Estimates for ideal, clean interfaces

[ML-r²SCAN+rVV10] Sr(111) on SiC(110) (zinc blende structure) (remark: this method failed its lab check): work of separation = 2.01 J m⁻²
[ML-r²SCAN+rVV10] tetragonal Pd4Se(100)/cubic Cu3TaSe4(110) interface (remark: this method failed a lab check: work of separation): work of separation = 1.63 J m⁻²
[ML-r²SCAN+rVV10] P63/mmc BaAgP(0001) on Fm-3m Li3Sb(111): work of separation = 1.06 J m⁻²
[ML-r²SCAN+rVV10] cubic ScAl3(111)/hexagonal Dy(0001) interface: work of separation = 2.44 J m⁻²
[ML-r²SCAN+rVV10] diamond-structured C(001)–Sr(001) interface (remark: this method failed its lab check): work of separation = 1.79 J m⁻²
[ML-r²SCAN+rVV10] R-3c LaCuO3(10-14) on C2/m BaBiO3(111) (remark: this method failed a lab check: work of separation): work of separation = 1.16 J m⁻²
[ML-r²SCAN+rVV10] Pbcn W2C(010) on Pnma TiSi(210): work of separation = 4.3 J m⁻²
[ML-r²SCAN+rVV10] hexagonal Hf2S(0001)/monoclinic GdNbO4(110) interface (remark: this method failed a lab check: work of separation): work of separation = 2.15 J m⁻²
[ML-r²SCAN+rVV10] cubic Nb3Pt(110)/fcc Cu(111) interface: work of separation = 3.7 J m⁻²
[ML-r²SCAN+rVV10] R-3m Ba3V2O8(0001) on R-3m B6P(0001): work of separation = 0.34 J m⁻²
[ML-r²SCAN+rVV10] hexagonal LaGa2(0001)/hexagonal Zn(0001) interface: work of separation = 1.94 J m⁻²
[ML-r²SCAN+rVV10] hexagonal SrPd5(10-10)/cubic LaP(100) interface (remark: this method failed a lab check: work of separation): work of separation = 2.45 J m⁻²
[ML-r²SCAN+rVV10] AuCu3-type TmIn3(100)/orthorhombic Cd2GeAs4(001) interface (remark: this method failed a lab check: work of separation): work of separation = 1.28 J m⁻²
[ML-r²SCAN+rVV10] cubic ZnSe(100)/cubic KZnF3(110) interface: work of separation = 0.49 J m⁻²
[ML-r²SCAN+rVV10] L12 Ni3Si(110)/cubic V3Sb(110) interface: work of separation = 6.29 J m⁻²
[ML-r²SCAN+rVV10] Ibam Ba2ZnSb2(011) on R-3c Ga2O3(10-11): work of separation = 1.38 J m⁻²
[ML-r²SCAN+rVV10] orthorhombic FeSe2(010)/marcasite-type OsSb2(010) interface: work of separation = 0.77 J m⁻²
[ML-r²SCAN+rVV10] W(110) on Ni2B(101) (CuAl2 structure) (remark: this method has passed no lab check, and failed one on pairs that react): work of separation = 5.09 J m⁻²
[ML-r²SCAN+rVV10] tetragonal Sn(100)/orthorhombic KAs(010) interface (remark: this method failed a lab check: work of separation): work of separation = 0.32 J m⁻²
[ML-r²SCAN+rVV10] P-6m2 NbN(10-10) on P-6m2 MoC(10-10): work of separation = 3.09 J m⁻²
[ML-r²SCAN+rVV10] Ta(110) on AlPO4(10−12) (berlinite structure) (remark: this method failed a lab check: a work of adhesion's change between two substrates): work of separation = 1.76 J m⁻²
[ML-r²SCAN+rVV10] hexagonal Tb(0001)/rhombohedral RbYS2(10-11) interface (remark: this method failed a lab check: work of separation): work of separation = 0.93 J m⁻²
[ML-r²SCAN+rVV10] tetragonal CoSn2(101)/hexagonal LiPd(10-10) interface: work of separation = 2.44 J m⁻²
[ML-r²SCAN+rVV10] I41/amd YSi2(001) on P21/c SrNb2O6(011) (remark: this method failed a lab check: work of separation): work of separation = 0.8 J m⁻²
[ML-r²SCAN+rVV10] P6222 NbSi2(10-10) on Pm-3m ScAl3(110): work of separation = 3.01 J m⁻²
[ML-r²SCAN+rVV10] W2C(101)–CuAu(101) interface (remark: this method has passed no lab check, and failed one on pairs that react): work of separation = 3.16 J m⁻²
[ML-r²SCAN+rVV10] I4/mmm SrGa4(101) on R-3 ZnSnF6(01-12) (remark: this method failed a lab check: work of separation): work of separation = 1.42 J m⁻²
[ML-r²SCAN+rVV10] orthorhombic Ca3SiO(110)/hexagonal InGaO3(0001) interface: work of separation = 2.34 J m⁻²
[ML-r²SCAN+rVV10] tetragonal SnF4(001)/tetragonal PbTiO3(100) interface: work of separation = 0.71 J m⁻²
[ML-r²SCAN+rVV10] rutile-structured SiO2(110)–CuZn(110) interface (remark: this method failed a lab check: a work of adhesion's change between two substrates): work of separation = 0.64 J m⁻²
[ML-r²SCAN+rVV10] tetragonal FePt(101)/cubic ScNiSb(110) interface (remark: this method failed a lab check: work of separation): work of separation = 2.78 J m⁻²
[ML-r²SCAN+rVV10] Si2N2O(010)–Sc(0001) interface (remark: this method failed its lab check): work of separation = 3.27 J m⁻²